Estimates from a network trained on simulations for real and hypothetical materials:

According to ML-r2SCAN+U, SrNi(CO3)2 (R-3) has an electron effective mass along c of 15 m0.
According to ML-DFT (r2SCAN), Dy2HgS4 (Pnma) has an electron effective mass along c of 0.9 m0.
At the ML-r2SCAN+U level, Na2MnNiF6 (I4/mmm) shows an electron effective mass along c of 3 m0.
According to ML-r2SCAN+U, NaMnCrF6 (P312) has an electron effective mass along c of 18 m0.
According to ML-r2SCAN+rVV10, TeS2 (R-3m) has an electron effective mass along c of 0.7 m0.
According to ML-r2SCAN+rVV10, Rb2NaAlP2 (Ibam) has an electron effective mass along c of 0.3 m0.
According to ML-r2SCAN+rVV10, Na2AgAsS4 (I-4) has an electron effective mass along c of 1.0 m0.
According to ML-r2SCAN+U, MnNb4O12 (I-4) has an electron effective mass along c of 9 m0.
According to ML-r2SCAN+rVV10, Mn3AsP2 (P-62m) has an electron effective mass along c of 0.8 m0.
According to ML-r2SCAN+U+rVV10, Na4TiV3Cl13 (I4/mmm) has an electron effective mass along c of 13 m0.
At the ML-r2SCAN+rVV10 level, KLuMnS3 (Cmcm) shows an electron effective mass along c of 1.8 m0.
At the ML-r2SCAN+rVV10 level, MgP2Se4 (R-3m) shows an electron effective mass along c of 1.3 m0.
At the ML-DFT (r2SCAN) level, Sr2(HF)2(HF2)2(ClF6)F (P4122) shows an electron effective mass along c of 9 m0.
According to ML-r2SCAN+rVV10, MgZn7Sn16Te24 (Pmc2_1) has an electron effective mass along c of 0.4 m0.
At the ML-DFT (r2SCAN) level, Ni3Mo2O9 (Pnma) shows an electron effective mass along c of 11 m0.
According to ML-r2SCAN+rVV10, Na2CeCl6 (R-3) has an electron effective mass along c of 46 m0.
According to ML-DFT (r2SCAN), Sr2TiO3(TeO3) (R3) has an electron effective mass along c of 2.2 m0.
At the ML-DFT (r2SCAN) level, Nd3Ga5O12 (Pmna) shows an electron effective mass along c of 0.4 m0.
At the ML-DFT (r2SCAN) level, Cu2CdGeSe2S2 (Fmm2) shows an electron effective mass along c of 0.11 m0.
According to ML-DFT (r2SCAN), Ba4Sr2Mo9Se3O36 (P2_1/c) has an electron effective mass along c of 9 m0.
According to ML-DFT (r2SCAN), KLiSF6 (P312) has an electron effective mass along c of 2.5 m0.
According to ML-r2SCAN+U, LiK2V3F12 (Pnnm) has an electron effective mass along c of 15 m0.
According to ML-r2SCAN+rVV10, Ag2SnSe3 (Fdd2) has an electron effective mass along c of 0.08 m0.
According to ML-DFT (r2SCAN), Ra2MgCu2HgO6 (P4/mmm) has an electron effective mass along c of 8 m0.